All values below are estimates from a machine-learned model of what the named method would give, not calculations or measurements. Some random noise has been added.

In the case of the Zr5Pb3/Si(001) interface with the Au interstitial (remark: an idealized interface), the interface segregation energy (lowest-energy interface site minus semiconductor bulk site) from estimated r2SCAN is -2.61 eV.
Within the estimated r2SCAN approximation, the interface segregation energy for S at a site normally held by Ge at the buried interface of Zr5Si3-covered Ge(110) (remark: an idealized interface) takes the value -3.2 eV.
For reference, the estimated r2SCAN bulk-to-interface transfer energy (dopant energy at the best interface site minus that in the semiconductor) for an interface between Yb3Ge5 (AlB2 type with ordered vacancies) and Si(111) containing the Cu interstitial (remark: an idealized interface) is -0.78 eV.
For a system consisting of substitutional As on the Si site at the boundary between Si(111) and a film of ZrPt3 (remark: an idealized interface), the estimated r2SCAN segregation energy (negative when the best interface site is more stable than a site inside the semiconductor) is -1.07 eV.
Within estimated r2SCAN, the segregation energy (energy change on moving the dopant from inside the semiconductor to its most stable interface site) for the N_i defect at the junction of amorphous HfTiO4 and Si(001) (remark: an idealized interface; a learned potential made the glass) comes to -1.2 eV.
